Surrogate-model predictions

ML-predicted r2SCAN+rVV10 gives Cmc21 MoP2(111) on R-3m As(0001) a work of separation of 0.7 J/m². ML-predicted r2SCAN+rVV10 predicts that MnBi(10-10) with a TiC(100) overlayer has a work of separation of 1.2 J/m². ML-predicted r2SCAN+rVV10 predicts that BaO2(001) with a TiSi(110) overlayer (remark: this method failed a lab check: work of separation) has a work of separation of 2.8 J/m². ML-predicted r2SCAN+rVV10 predicts that MgF2(110) with an IrGe(011) overlayer (remark: this method failed a lab check: work of separation) has a work of separation of 0.4 J/m². ML-predicted r2SCAN+rVV10 predicts that Zr5Si3(10-10) with a LaPt2(110) overlayer has a work of separation of 4 J/m². ML-predicted r2SCAN+rVV10 predicts that GaF3(10-14) with a RuGe(110) overlayer has a work of separation of 0.7 J/m². ML-predicted r2SCAN+rVV10 predicts that rhombohedral LaAlO3(01-12) with a MoSi2(110) overlayer (remark: this method failed a lab check: work of separation) has a work of separation of 1.5 J/m². ML-predicted r2SCAN+rVV10 gives Pm-3m CuAu3(111) on P4mm BaTiO3(110) (remark: this method failed a lab check: work of separation) a work of separation of 0.8 J/m². ML-predicted r2SCAN+rVV10 gives Fm-3m Au(100) on P6/mmm NdGa2(10-12) a work of separation of 2.8 J/m². ML-predicted r2SCAN+rVV10 predicts that NbSi2(0001) with a PrHg(110) overlayer has a work of separation of 2.4 J/m². ML-predicted r2SCAN+rVV10 predicts that Nb3B4(001) with a Zr(10-10) overlayer has a work of separation of 4.3 J/m². ML-predicted r2SCAN+rVV10 predicts that trigonal La2O3(0001) with a VTc(110) overlayer (remark: this method failed a lab check: work of separation) has a work of separation of 1.7 J/m². ML-predicted r2SCAN+rVV10 predicts that P4/mmm TiAlN2(001) [rock salt (100)] on Pmmn CuTe(001) has a work of separation of 1.2 J/m². ML-predicted r2SCAN+rVV10 gives RbI(100) with an YbIn(110) overlayer (remark: this method failed a lab check: work of separation) a work of separation of 0.4 J/m². ML-predicted r2SCAN+rVV10 predicts that the Sr(111)/Ti-terminated Ti2SC(0001) (211 MAX type) interface (remark: this method has passed no lab check, and failed one on pairs that react) has a work of separation of 1.7 J/m². ML-predicted r2SCAN+rVV10 gives zinc-blende BN(110) with a LuMg(110) overlayer (remark: this method failed a lab check: work of separation) a work of separation of 1.9 J/m².